Machine-learning estimates (not calculations).

## Ba0.5Ca0.5Zr0.25Sn0.75O3/potassium metaantimonate interface, coherently strained to (001)-oriented AgTaO3
an ML model of a dielectric-dependent hybrid with spin–orbit coupling results
remark: this method failed a lab check
conduction band offset ΔEc (positive if lower in Ba0.5Ca0.5Zr0.25Sn0.75O3): -3.8 eV

## PbHf0.75Sn0.25O3/Ba0.5Pb0.5HfO3 interface, coherently strained to (001)-oriented BaTiO3
an ML model of a dielectric-dependent hybrid with spin–orbit coupling results
remark: this method failed a lab check
conduction band offset ΔEc (positive if lower in PbHf0.75Sn0.25O3): 0.6 eV

## lead metastannate/strontium titanate interface, coherently strained to (001)-oriented SrTiO3
an ML model of a dielectric-dependent hybrid with spin–orbit coupling results
remark: this method failed a lab check
conduction band offset ΔEc (positive if lower in PbSnO3): -0.1 eV

## β-In0.25Ga1.75O3/β-Al0.75Ga1.25O3 interface, coherently strained to (−201)-oriented β-Al1.25Ga0.75O3
an ML model of a dielectric-dependent hybrid with spin–orbit coupling results
remark: this method failed a lab check
conduction band offset ΔEc (positive if lower in β-In0.25Ga1.75O3): 0.8 eV

## BaHf0.75Ge0.25O3/Sr0.5Pb0.5ZrO3 interface, coherently strained to (001)-oriented GdScO3
an ML model of a dielectric-dependent hybrid with spin–orbit coupling results
remark: this method failed a lab check
conduction band offset ΔEc (positive if lower in BaHf0.75Ge0.25O3): -0.6 eV

## β-Al0.25In0.5Ga1.25O3/β-In0.5Ga1.5O3 on β-Ga2O3(001)
an ML model of a dielectric-dependent hybrid with spin–orbit coupling results
remark: this method failed a lab check
conduction band offset ΔEc (positive if lower in β-Al0.25In0.5Ga1.25O3): -0.1 eV

## YGa0.25Lu0.75O3/barium germanate interface, coherently strained to (001)-oriented SrTiO3
an ML model of a dielectric-dependent hybrid with spin–orbit coupling results
remark: this method failed a lab check
conduction band offset ΔEc (positive if lower in YGa0.25Lu0.75O3): -4.0 eV

## β-Al1.25In0.5Ga0.25O3/β-Ga2O3 interface, coherently strained to (−201)-oriented β-Al0.25In0.5Ga1.25O3
an ML model of a dielectric-dependent hybrid with spin–orbit coupling results
remark: this method failed a lab check
conduction band offset ΔEc (positive if lower in β-Al1.25In0.5Ga0.25O3): -0.8 eV